Learned estimates of DFT results:

When Ni(001) on YOF(0001) (rhombohedral oxyfluoride structure) is calculated with ML-r²SCAN+rVV10 with HSE06 band edges, the φ_Bn is 2.98 eV.

When Cd(0001)/ZrO2(001) (baddeleyite type) is calculated with ML-r²SCAN+rVV10 with HSE06 band edges, the φ_Bn is 0.91 eV.

When Zn(0001)/orthorhombic perovskite-type LaInO3(001) is calculated with ML-r²SCAN+rVV10 with HSE06 band edges, the φ_Bn is 1.38 eV.

We ran ML-r²SCAN+rVV10 with HSE06 band edges on Tl(0001)/TiO2-ended cubic perovskite-type SrTiO3(001) and found that its φ_Bn is 0.17 eV.

We ran ML-r²SCAN+rVV10 with HSE06 band edges on W(110)/fluorite-type BaF2(110) and found that its φ_Bn is 2.89 eV.

We ran ML-r²SCAN+rVV10 with HSE06 band edges on TiAl(101)/X2 oxyorthosilicate-type Y2SiO5(−111) and found that its φ_Bn is 2.18 eV.

When Fe(110) on LaAlO3(11−20) (rhombohedral perovskite structure) is calculated with ML-r²SCAN+rVV10 with HSE06 band edges, the φ_Bn is 1.36 eV.

When Na(110)/orthorhombic perovskite-type CaSnO3(001) is calculated with ML-r²SCAN+rVV10 with HSE06 band edges, the φ_Bn is 0.21 eV.